# Machine-learning estimates for real and hypothetical materials

When glassy Ge12Sb88 is calculated with ML-r2SCAN+D3 (remark: a learned potential made the glass), the estimated band gap excluding tail states is 1.06 eV. When a neutral N vacancy in Li25Zr12GeN23 (space group P1) (N-rich) is calculated with ML-r²SCAN, the formation energy E_f is 4.27 eV. When a neutral Ca vacancy in Ca4AgPd3 (space group P4/mmm) (Ca-rich) is calculated with ML-r²SCAN, the formation energy E_f is 2.07 eV. When Rb10LuTlTe8 (space group P-3m1) is calculated with ML-HSE06, the estimated band-gap energy is 1.28 eV. When the 4H-SiC/Tm0.8Mg0.2O1.4 interface is calculated with ML-r2SCAN with hybrid band edges (remark: a learned potential made the glass; this method failed a lab check; 4f levels left out), the conduction-band offset (Tm0.8Mg0.2O1.4 minus 4H-SiC) is 0.03 eV. When a dilute Ga dopant in Bi (elemental bismuth) (space group R-3m) is calculated with ML-r2SCAN+rVV10, the heat of solution ΔH_sol from the pure element is 0.59 eV. When AgCd2AlSe4 (silver cadmium aluminum selenide) (space group Pm) (temp. 300 K) is calculated with ML-r²SCAN, the lattice contribution to thermal conductivity in the isotopically pure limit is 0.80 W/m·K. We ran ML-r²SCAN on a-SiO2/(Sc,Sr)Ox/a-HfO2 (Sc:Sr = 75:25 in the interlayer) (remark: a learned potential made the glass; this method failed a lab check; the HfO2 is largely crystalline) and found that its ΔVth is -0.453 V. We ran ML-r²SCAN on a-SiO2/(Sm,Sc)Ox/a-HfO2 (Sm:Sc = 50:50 in the interlayer) (remark: a learned potential made the glass; this method failed a lab check; the HfO2 is largely crystalline) and found that its ΔVth is -0.330 V. We ran ML-r²SCAN on the (01-12) surface of Sn2Rh3Ge (tin rhodium germanide) (space group R-3m) and found that its WF is 4.55 eV. When CaBeCr2In2O8 (space group P4_122) is calculated with ML-r²SCAN, the G-modulus is 75 GPa. We ran ML-GW (G₀W₀@HSE06) on RbP3S5 (space group Pnma) and found that its estimated band-gap energy is 3.77 eV. We ran ML-r²SCAN on a neutral vacant carbon site in ordered Zr0.125Ti0.875C (space group Fm-3m) (C-rich conditions) and found that its formation energy E_f is 0.57 eV. When a vacant cesium site in CsDyS2 (cesium dysprosium sulfide) (space group R-3m) is calculated with ML-r2SCAN+rVV10 with HSE06 band edges (remark: further charges may be stable; 4f levels left out), the charge-state transition level (0/+) referenced to the VBM is 0.26 eV. We ran ML-HSE06 + SOC on the junction between InAlSb (In fraction 0.3125) and In0.4375Al0.3125Ga0.25As0.0625Sb0.9375, pseudomorphic on InP0.6875Sb0.3125(001) (remark: this method failed a lab check) and found that its conduction-band offset (In0.4375Al0.3125Ga0.25As0.0625Sb0.9375 minus In0.3125Al0.6875Sb) is -0.31 eV. When the (10-11) surface of Pd2ZrSb (palladium zirconium antimonide) (space group P6_3/mmc) is calculated with ML-r²SCAN, the surface formation energy is 1.39 J/m^2. We ran ML-r2SCAN and r2SCAN+rVV10 on BiAs3Se3O3 (space group P1) and found that its static dielectric constant κ is 19.7. We ran ML-r2SCAN with HSE06 band edges on cadmium on the tin site in Ag2CdSnSe4 (silver cadmium tin selenide) (space group Pmn2_1) (Δμ at the growth limit of lowest defect ΔHf) (remark: further charges may be stable) and found that its defect formation energy with EF halfway between the VBM and CBM is 1.44 eV. We ran ML-r2SCAN+U on HgWO4 (mercury(II) tungstate) (space group C2/c) and found that its G-modulus is 31.3 GPa. We ran ML-r²SCAN on the (021) surface of K3Sn5GeSbICl5 (space group P1) and found that its IP is 4.49 eV. We ran ML-r²SCAN on LaGaTeO6 (space group Pna2_1) and found that its hole effective mass mh* is 6.5 mₑ. When glassy Cs8Ge19Se73 is calculated with an ML model of a learned potential, the mass density (ρ) is 4.05 g cm⁻³. We ran ML-HSE06 on Ba7RaTi14Ga2O39 (space group R3) and found that its estimated band-gap energy is 4.37 eV. We ran ML-r2SCAN+rVV10 with HSE06 band edges on HgS(110) [F-43m] with an orthorhombic CuSe2(010) overlayer (remark: this method failed a lab check) and found that its electron injection barrier is -0.34 eV.